Calculated results with some random noise added

compound  symmetry  case  functional  remark  result
wurtzite GaN  P63mc  1NN complex of the N monovacancy with one Cd atom in place of a host Ga atom  approximate HSE06  -  transition level above valence band (+2/0) 0.73 eV
BN  F-43m  Ge migration by the interstitial mechanism, zinc-blende, charge +2  approximate HSE06  -  energy barrier for diffusion (excluding formation) (in all three dimensions) 4.89 eV
wurtzite AlN  -  nearest-neighbor pair of Hf at an Al site and a Ge_Al substitution  approximate HSE06  -  neutral complex dissociation energy 1.98 eV
HfO2  Pca21  complex of lanthanum on the hafnium site and silicon replacing a hafnium atom  approximate HSE06  the host may rearrange around La_Hf–Si_Hf(+1)  charge-conserving binding energy for La_Hf(0) + Si_Hf(+1) → La_Hf–Si_Hf(+1) 0.59 eV
diamond cubic Si  -  nearest-neighbor pair of a H interstitial and N substituting for Si  approximate HSE06  -  pair binding energy (N_Si(-1) + H_i(+1) → N_Si–H_i(0)) 2.71 eV
cubic diamond (C)  -  Ge on C's site next to Mg on C's site  approximate HSE06  -  binding energy (positive if they attract) (Ge_C(0) + Mg_C(0) → Ge_C–Mg_C(0)) 2.89 eV
cubic Sc2O3  Ia-3  complex of substitutional Mg on the Sc sublattice and a Mg_Sc substitution  approximate HSE06  the host may rearrange around Mg_Sc–Mg_Sc(+2); the host may rearrange around Mg_Sc(+1)  binding energy (positive if they attract) (Mg_Sc(+1) + Mg_Sc(+1) → Mg_Sc–Mg_Sc(+2)) 0.44 eV
zinc-blende SiGe  F-43m  complex of B substituting for Ge and P substituting for Si at nearest-neighbour separation, an ordered alloy  approximate HSE06  P_Si(+1) can rearrange into a lower defect  pair binding energy (B_Ge(-1) + P_Si(+1) → B_Ge–P_Si(0)) 0.18 eV
zinc-blende BAs  -  Si occupying one As site in the first coordination shell of the H_i defect  approximate HSE06  -  transition level for 0/-2 relative to the VBM 1.48 eV
crystalline InGaZnO4, with Ga and Zn ordered in rows  -  one H atom in an interstitial position immediately neighbouring one Zn atom in place of a host Ga atom  approximate HSE06  -  defect-pair binding energy for Zn_Ga(0) + H_i(+1) → Zn_Ga–H_i(+1) -0.01 eV
HfZrO4  Pc  La on Zr's site next to Si on Hf's site, an ordered alloy  approximate HSE06  some electrons of Si_Hf(-2) may be the host's own  complex binding energy with E_F at the conduction band's bottom -0.32 eV
InGaAs2  P-4m2  Pd in interstitial configuration, q = 0, ordered zinc-blende  approximate HSE06  -  long-range migration barrier (within the (0 0 1) plane) 0.06 eV